ML-HSE06 gives LaTaCa$_2$B$_4$O$_{12}$ [P1, No. 1] an estimated band gap of 5.94 eV. ML-DD-r2SCANH with spin-orbit coupling gives Zn$_2$SeO$_4$ [P6$_3$, No. 173] an estimated band gap of 6.71 eV.